Estimated by a model fitted to DFT

Q: What does ML-HSE give for the Ag_Zn–Ni_i center in ZnO (zinc monoxide) (remark: shallow levels aren't counted)?
A: The Ec − ε(0/+) is 1.12 eV.

Task: estimate the surrogate HSE result for the P_O–Sc_Zr center in baddeleyite (zirconium(IV) oxide) (remark: shallow levels aren't counted).
Answer: Ec − ε(2-/+) 2.38 eV

Task: estimate the ML-predicted HSE result for the N_O–Cu_i center in ferroelectric orthorhombic hafnium(IV) oxide (remark: shallow levels aren't counted).
Answer: Ec − ε(2+/3+) 4.73 eV

Q: What does ML-predicted HSE give for the Al_Si–V_Si center in α-quartz silicon(IV) oxide (remark: shallow levels aren't counted)?
A: The Ec − ε(0/+) is 6.98 eV.